compound	theory	remark	static dielectric constant
B0.47Al0.29Ti0.14Si0.1O1.62 glass	ML-r2SCAN	a learned potential made the glass	6.18
Se0.49Ge0.28Te0.13Ga0.1 glass	ML-r2SCAN	a learned potential made the glass	14.1
amorphous Hf66Al18Ta16 oxide	ML-r2SCAN	a learned potential made the glass	17.5
B0.56Y0.44O1.5 glass	ML-r2SCAN	a learned potential made the glass	10.6